Surrogate-model predictions

An O interstitial beside Re substituting for Ga in β-Ga2O3 was studied in surrogate HSE06 (remark: shallow levels aren't counted), where its thermodynamic 0/-1 level above the valence band equals 3.48 eV.

The Al_Si-V_Si complex in diamond cubic Si (Fd-3m) was studied in ML-estimated HSE06 (remark: shallow levels aren't counted), where its transition level above valence band (0/-1) equals 0.57 eV.

Within ML-predicted HSE06, W on the Hf sublattice next to the Ge-on-Zr substitution in HfZrO4 (Pc) (an ordered alloy) (remark: shallow levels aren't counted) is found to have a transition level above valence band (-2/-3) of 4.97 eV.

The O_C substitutional defect directly beside an interstitial Na atom in 4H-SiC was studied in surrogate HSE06 (remark: shallow levels aren't counted), where its +2/+1 thermodynamic level (from VBM) equals 1.36 eV.